Properties predicted by machine learning (not calculations)

Co6Ge6Ta (P6/mmm)
functional: ML-DFT-r2SCAN
vibrational free energy (600 K): -127 meV/atom

AgMn2ScSe4 (I-42m)
functional: ML-DFT-r2SCAN
vibrational free energy (600 K): -198 meV/atom

double perovskite LaMgNaO6Te
functional: ML-DFT-r2SCAN
vibrational free energy (600 K): -51 meV/atom

AgF6V (P-1)
functional: ML-r²SCAN+U
vibrational free energy (600 K): -108 meV/atom

HfSn2 (Cmme)
functional: ML-DFT-r2SCAN
vibrational free energy (600 K): -207 meV/atom

BiFeSr (P6_3/mmc)
functional: ML-r²SCAN+rVV10
vibrational free energy (600 K): -223 meV/atom

GePb3SSnTe2 (R3m)
functional: ML-r²SCAN+rVV10
vibrational free energy (600 K): -265 meV/atom

B3GaMgTi (P-3m1)
functional: ML-DFT-r2SCAN
vibrational free energy (600 K): -15 meV/atom

SbTe8V4 (F-43m)
functional: ML-r²SCAN+rVV10
vibrational free energy (600 K): -196 meV/atom

AlLa2Si (P2_1/m)
functional: ML-DFT-r2SCAN
vibrational free energy (600 K): -171 meV/atom

Ag3BiSe3 (R3c)
functional: ML-r²SCAN+rVV10
vibrational free energy (600 K): -256 meV/atom

Ca6Cu3Ir3La2O21 (P-1)
functional: ML-DFT-r2SCAN
vibrational free energy (600 K): -64 meV/atom

AcGaN2 (P3_121)
functional: ML-DFT-r2SCAN
vibrational free energy (600 K): -86 meV/atom

AgLaSe2 (R-3m)
functional: ML-r²SCAN+rVV10
vibrational free energy (600 K): -238 meV/atom

As2HgSr2 (Ibam)
functional: ML-r²SCAN+rVV10
vibrational free energy (600 K): -230 meV/atom

Ca2MoO3 (P-1)
functional: ML-DFT-r2SCAN
vibrational free energy (600 K): -63 meV/atom

CIr3Mo3 (Fd-3m)
functional: ML-DFT-r2SCAN
vibrational free energy (600 K): -137 meV/atom

F4MoNa2O2 (P2_1/c)
functional: ML-DFT-r2SCAN
vibrational free energy (600 K): -86 meV/atom

BaInSiH (P3m1)
functional: ML-DFT-r2SCAN
vibrational free energy (600 K): -103 meV/atom

BaSr2Bi8TeO19 (Cc)
functional: ML-DFT-r2SCAN
vibrational free energy (600 K): -106 meV/atom

GaI4InTl2 (P2/m)
functional: ML-r²SCAN+rVV10
vibrational free energy (600 K): -310 meV/atom

AlBeCuMgS4 (Pc)
functional: ML-r²SCAN+rVV10
vibrational free energy (600 K): -81 meV/atom

anti-ReO3 Cu3N
functional: ML-DFT-r2SCAN
vibrational free energy (600 K): -119 meV/atom

Nb2Pd3S8 (Pbam)
functional: ML-r²SCAN+rVV10
vibrational free energy (600 K): -102 meV/atom

C2Ge2La5 (Pnma)
functional: ML-DFT-r2SCAN
vibrational free energy (600 K): -177 meV/atom

AlGeMn2 (P6_3/mmc)
functional: ML-DFT-r2SCAN
vibrational free energy (600 K): -118 meV/atom

K2PuSbTe4 (P2/m)
functional: ML-r²SCAN+rVV10
vibrational free energy (600 K): -249 meV/atom

CaGaO5SrY (Pmma)
functional: ML-DFT-r2SCAN
vibrational free energy (600 K): -69 meV/atom

Ca6FO5 (P1)
functional: ML-DFT-r2SCAN
vibrational free energy (600 K): -72 meV/atom

YP5 (P21/m)
functional: ML-DFT-r2SCAN
vibrational free energy (600 K): -84 meV/atom

Pd7Sc (Fm-3m)
functional: ML-DFT-r2SCAN
vibrational free energy (600 K): -176 meV/atom

EuNaNbS4 (Ama2)
functional: ML-DFT-r2SCAN
vibrational free energy (600 K): -156 meV/atom